Approximate values from a learned model.

Q: What does ML-DFT (r2SCAN) give for InGaAs2 (001) with a ScIn3 overlayer?
A: The interface energy is 0.2 J/m².

Q: What does ML-DFT (r2SCAN) give for InAs (110) with a Ni3Si overlayer?
A: The interface energy is 1.3 J/m².

Task: estimate the ML-DFT (r2SCAN) result for YNi3 on AlP(110).
Answer: interface energy 0.0 J/m²

Q: What does ML-DFT (r2SCAN) give for AlGaN2 (10-10) with a Nb6C5 overlayer?
A: The interface energy is 1.6 J/m².

Q: What does ML-DFT (r2SCAN) give for GaN (0001) with a Pt2Sn3 overlayer?
A: The interface energy is 1.5 J/m².

Task: estimate the ML-DFT (r2SCAN) result for Ga2AsP (110) with a RhO2 overlayer.
Answer: interface energy -3.3 J/m²

Task: estimate the ML-DFT (r2SCAN) result for InGaP2 (001) with a Ta2Co overlayer.
Answer: interface energy 0.2 J/m²

Task: estimate the ML-DFT (r2SCAN) result for GaN (0001) with an YRh overlayer.
Answer: interface energy 0.9 J/m²

Task: estimate the ML-DFT (r2SCAN) result for InGaP2 (001) with a WNi4 overlayer.
Answer: interface energy 0.1 J/m²

Q: What does ML-DFT (r2SCAN) give for β-Ga2O3 (001) with a VRh3 overlayer?
A: The interface energy is 1.8 J/m².

Task: estimate the ML-DFT (r2SCAN) result for RhGa on Si(001), with segregated Y.
Answer: interface energy 0.0 J/m²

Task: estimate the ML-DFT (r2SCAN) result for Ni2B on F-terminated diamond(001).
Answer: interface energy -1.8 J/m²

Q: What does ML-DFT (r2SCAN) give for InAlAs2 (001) with a ZrRu2 overlayer?
A: The interface energy is 0.4 J/m².

Q: What does ML-DFT (r2SCAN) give for ScRh on AlN(10-10)?
A: The interface energy is 1.8 J/m².

Task: estimate the ML-DFT (r2SCAN) result for BAs (001) with an Yb3Si5 overlayer.
Answer: interface energy 0.3 J/m²

Task: estimate the ML-DFT (r2SCAN) result for Ga2AsSb (110) with a CoGa3 overlayer.
Answer: interface energy 0.8 J/m²

Task: estimate the ML-DFT (r2SCAN) result for H-terminated diamond (100) with an Au3Cu overlayer.
Answer: interface energy 1.0 J/m²

Task: estimate the ML-DFT (r2SCAN) result for BAs (001) with a Co overlayer.
Answer: interface energy 2.0 J/m²

Task: estimate the ML-DFT (r2SCAN) result for InP (100) with a HfGa3 overlayer.
Answer: interface energy 0.6 J/m²

Task: estimate the ML-DFT (r2SCAN) result for Si (110) with a V3Pt overlayer, with interfacial As.
Answer: interface energy 0.4 J/m²

Q: What does ML-DFT (r2SCAN) give for InAs (110) with a Tl overlayer?
A: The interface energy is 0.5 J/m².

Q: What does ML-DFT (r2SCAN) give for 6H-SiC (0001) with an YIr overlayer?
A: The interface energy is 1.3 J/m².

Task: estimate the ML-DFT (r2SCAN) result for ZnO (000-1) with a TaGe2 overlayer.
Answer: interface energy 0.9 J/m²

Task: estimate the ML-DFT (r2SCAN) result for BP (001) with an Y5Ge3 overlayer.
Answer: interface energy 0.3 J/m²

Q: What does ML-DFT (r2SCAN) give for c-BN (001) with a Hf2Pd overlayer?
A: The interface energy is 2.3 J/m².

Q: What does ML-DFT (r2SCAN) give for AlGaN2 (0001) with a TaNi2Ga overlayer?
A: The interface energy is 1.6 J/m².

Task: estimate the ML-DFT (r2SCAN) result for GaSb (110) with a ZrRu overlayer.
Answer: interface energy 0.6 J/m²

Q: What does ML-DFT (r2SCAN) give for Ta2B on Si(111)?
A: The interface energy is 1.2 J/m².

Task: estimate the ML-DFT (r2SCAN) result for 6H-SiC (000-1) with an Y5Sn3 overlayer.
Answer: interface energy 1.6 J/m²

Task: estimate the ML-DFT (r2SCAN) result for Au3Cu on β-Ga2O3(-201).
Answer: interface energy 1.4 J/m²

Q: What does ML-DFT (r2SCAN) give for Ti3SiC2 on Ga2AsSb(001)?
A: The interface energy is -0.7 J/m².

Q: What does ML-DFT (r2SCAN) give for GaAs (110) with an YS overlayer?
A: The interface energy is 0.3 J/m².